Surrogate-model predictions

{"compound": "Fm-3m NbN (100) deposited on Fm-3m Co (100)", "method": "surrogate r²SCAN+rVV10", "ideal work of separation (W_sep) [J m-2]": 2.54}
{"compound": "Cmcm TaB (010) deposited on C2/m MgV2O6 (001)", "method": "surrogate r²SCAN+rVV10", "remark": "this method failed a lab check: work of separation", "ideal work of separation (W_sep) [J m-2]": 3.12}
{"compound": "R-3m Ti8C5 (0001) deposited on P-3m1 ZrS2 (0001)", "method": "surrogate r²SCAN+rVV10", "remark": "this method failed a lab check: work of separation", "ideal work of separation (W_sep) [J m-2]": 2.8}
{"compound": "R-3m NaYS2 (0001) deposited on Cmcm TlI (111)", "method": "surrogate r²SCAN+rVV10", "ideal work of separation (W_sep) [J m-2]": 0.5}
{"compound": "P-3m1 Sb2Te (0001) deposited on Fm-3m ScS (100)", "method": "surrogate r²SCAN+rVV10", "ideal work of separation (W_sep) [J m-2]": 0.67}
{"compound": "I4/mcm Fe2B (001) deposited on P4_2/nmc HfO2 (001)", "method": "surrogate r²SCAN+rVV10", "remark": "this method failed a lab check: work of separation", "ideal work of separation (W_sep) [J m-2]": 1.92}
{"compound": "Fm-3m Pt (111) deposited on Cmcm BaZnOS (010)", "method": "surrogate r²SCAN+rVV10", "remark": "this method failed a lab check: work of separation", "ideal work of separation (W_sep) [J m-2]": 1.38}
{"compound": "Fm-3m Co2MnSi (110) deposited on P6_3/mmc Ho (10-10)", "method": "surrogate r²SCAN+rVV10", "ideal work of separation (W_sep) [J m-2]": 3.36}
{"compound": "Pnnm Zr2Se (100) deposited on P6_3/mmc CaIn2P2 (0001)", "method": "surrogate r²SCAN+rVV10", "remark": "this method failed a lab check: work of separation", "ideal work of separation (W_sep) [J m-2]": 1.55}
{"compound": "Fm-3m ScS (100) deposited on P6_3/mmc PtSn (10-10)", "method": "surrogate r²SCAN+rVV10", "ideal work of separation (W_sep) [J m-2]": 1.11}
{"compound": "P4_2/mnm Bi2MgO6 (110) deposited on Pbam Pb3O4 (100)", "method": "surrogate r²SCAN+rVV10", "ideal work of separation (W_sep) [J m-2]": 0.95}
{"compound": "Pnma Ru2Si (100) deposited on Cmcm TiSi2 (010)", "method": "surrogate r²SCAN+rVV10", "ideal work of separation (W_sep) [J m-2]": 5.19}
{"compound": "Pm-3m LaSn3 (110) deposited on P6/mmm NbAu2 (10-10)", "method": "surrogate r²SCAN+rVV10", "ideal work of separation (W_sep) [J m-2]": 3.27}
{"compound": "P6_3/mmc Ti2AlC (0001) deposited on R-3m B6P (0001)", "method": "surrogate r²SCAN+rVV10", "remark": "this method failed a lab check: work of separation", "ideal work of separation (W_sep) [J m-2]": 5.8}
{"compound": "R-3 Mo3Te4(10-11) on I4/mmm CaO2(001)", "method": "surrogate r²SCAN+rVV10", "remark": "this method failed a lab check: work of separation", "ideal work of separation (W_sep) [J m-2]": 0.33}
{"compound": "Al (001) on CdF2 (111) (fluorite structure)", "method": "surrogate r²SCAN+rVV10", "remark": "this method failed a lab check: a work of adhesion's change between two substrates", "separation work [J m-2]": 1.03}
{"compound": "R-3c ZnCO3 (10-14) deposited on P2_13 RuSi (100)", "method": "surrogate r²SCAN+rVV10", "ideal work of separation (W_sep) [J m-2]": 0.74}
{"compound": "P-3m1 Sm2O2S (01-11) deposited on P2_12_12_1 GeF2 (100)", "method": "surrogate r²SCAN+rVV10", "ideal work of separation (W_sep) [J m-2]": 0.75}
{"compound": "Fm-3m Cu (111) deposited on Fm-3m Li3Sb (110)", "method": "surrogate r²SCAN+rVV10", "remark": "this method failed a lab check: work of separation", "ideal work of separation (W_sep) [J m-2]": 1.68}
{"compound": "Pnma Fe3C (010) deposited on P6_3/mmc PtSn (10-10)", "method": "surrogate r²SCAN+rVV10", "ideal work of separation (W_sep) [J m-2]": 3.07}
{"compound": "P-3m1 CaMg2N2 (0001) deposited on R-3 SbI3 (0001)", "method": "surrogate r²SCAN+rVV10", "ideal work of separation (W_sep) [J m-2]": 0.43}
{"compound": "Pm-3m FeRh (110) deposited on Pm-3m ScAl3 (100)", "method": "surrogate r²SCAN+rVV10", "ideal work of separation (W_sep) [J m-2]": 3.66}
{"compound": "P-3m1 MgO2H2 (0001) deposited on R-3m Ca2Pt3O8 (0001)", "method": "surrogate r²SCAN+rVV10", "ideal work of separation (W_sep) [J m-2]": 1.15}
{"compound": "C2/m Pt3Si (10-1) deposited on P-62m TaN (10-11)", "method": "surrogate r²SCAN+rVV10", "ideal work of separation (W_sep) [J m-2]": 3.07}
{"compound": "Pt (001) on Al-terminated Nb2AlC (0001) (211 MAX structure)", "method": "surrogate r²SCAN+rVV10", "remark": "this method has passed no lab check, and failed one on pairs that react", "separation work [J m-2]": 5.8}
{"compound": "K (110) on Si-terminated Ti3SiC2 (0001) (312 MAX structure)", "method": "surrogate r²SCAN+rVV10", "remark": "this method has passed no lab check, and failed one on pairs that react", "separation work [J m-2]": 1.24}
{"compound": "P-3m1 CaZn2As2 (10-11) deposited on R-3m RbErS2 (10-11)", "method": "surrogate r²SCAN+rVV10", "ideal work of separation (W_sep) [J m-2]": 0.64}
{"compound": "Fm-3m Cu(111) on Fm-3m PbS(100)", "method": "surrogate r²SCAN+rVV10", "remark": "this method failed a lab check: work of separation", "ideal work of separation (W_sep) [J m-2]": 1.34}
{"compound": "I-42d AgGaSe2 (110) deposited on Fm-3m YN (100)", "method": "surrogate r²SCAN+rVV10", "ideal work of separation (W_sep) [J m-2]": 0.68}
{"compound": "Ni (001) on TiO2 (110) (brookite structure)", "method": "surrogate r²SCAN+rVV10", "remark": "this method failed a lab check: a work of adhesion's change between two substrates", "separation work [J m-2]": 1.58}
{"compound": "Fd-3m Ge (100) deposited on Fm-3m RbCl (100)", "method": "surrogate r²SCAN+rVV10", "ideal work of separation (W_sep) [J m-2]": 0.26}
{"compound": "Fm-3m Rh(111) on P63/mmc Ti2InN(0001)", "method": "surrogate r²SCAN+rVV10", "ideal work of separation (W_sep) [J m-2]": 6.15}